ML-r2SCAN+U gives CrSbO(PO$_3$) in Pnma a distance to the next valence band of its spin of 0.00 eV.
ML-r2SCAN predicts that Zn$_{16}$Ga$_4$RuRh in C2/m has a longitudinal sound speed of 4.4 km/s.
ML-r2SCAN predicts that Be2SiC2 in Ibca has a volume of 8.5 Å³ per atom.
ML-r2SCAN predicts that La$_2$HfGe$_2$ in P4/mbm has a lowest plasma frequency of 2.0 eV.